HfGeO4(001) with a TiAl(101) overlayer
functional: ML-r2SCAN+rVV10
remark: this method failed a lab check
interfacial work of separation: 2.20 J m-2

BAs(110)/TaGe2(10-10)
functional: ML-r2SCAN+rVV10
remark: this method failed a lab check
interfacial work of separation: 2.06 J m-2